## Ca2 In2 S5 (space group P2₁/c, monoclinic), Va_In⁰, in the indium-rich limit
ML-r²SCAN+rVV10 results
formation energy: 3.8 eV

## Ca3 Mg2 Sb2 Te2 (space group R3̄m, rhombohedral), Va_Te⁰, in the tellurium-rich limit
ML-r²SCAN+rVV10 results
formation energy: 4.7 eV

## Sc3SeS3 (space group I4132), neutral S vacancy, S-rich
ML-r2SCAN results
formation energy: 4.5 eV

## Ca2Rh4SnSb3 (space group P-4m2), neutral Sb vacancy, Sb-rich
ML-r2SCAN results
formation energy: 2.6 eV

## H6 N4 W1 (space group P4₂/nmc, tetragonal), Va_N⁰, in the nitrogen-rich limit
ML-r2SCAN results
formation energy: 2.2 eV

## N2 Sr1 Ti1 (space group Pmc2₁, orthorhombic), Va_N⁰, in the nitrogen-rich limit
ML-r2SCAN results
formation energy: 3.2 eV

## C₃H₉F₆N₃O₂Co₂ (space group P222₁, orthorhombic), Va_O⁰, in the oxygen-rich limit
ML-r²SCAN+U+rVV10 results
formation energy: 3.5 eV

## Sc5As3 (space group P63/mcm), neutral As vacancy, As-rich
ML-r²SCAN+rVV10 results
formation energy: 4.4 eV

## S1 Se1 Sn2 (space group R3m, rhombohedral), Va_Sn⁰, in the tin-rich limit
ML-r2SCAN results
formation energy: 0.4 eV

## Cs2RbTlCl4 (space group P2/m), neutral Cl vacancy, Cl-rich
ML-r²SCAN+rVV10 results
formation energy: 4.4 eV

## FrAuI3 (space group I4/mmm), neutral Au vacancy, Au-rich
ML-r²SCAN+rVV10 results
formation energy: 1.3 eV

## Ag1 Ge4 K13 O16 (space group P2₁/c, monoclinic), Va_O⁰, in the oxygen-rich limit
ML-r2SCAN results
formation energy: 1.4 eV

## Hg2 O7 Si2 (space group P2₁/c, monoclinic), Va_O⁰, in the oxygen-rich limit
ML-r2SCAN results
formation energy: 0.8 eV

## Mn1 O1 S1 Zn1 (space group Cmcm, orthorhombic), Va_O⁰, in the oxygen-rich limit
ML-r2SCAN results
formation energy: 4.5 eV

## Sc2Rh5SiGa2 (space group P4/mbm), neutral Sc vacancy, Sc-rich
ML-r2SCAN results
formation energy: 3.5 eV

## Bi2 S6 Sn3 (space group R3̄m, rhombohedral), Va_S⁰, in the sulfur-rich limit
ML-r2SCAN results
formation energy: 1.6 eV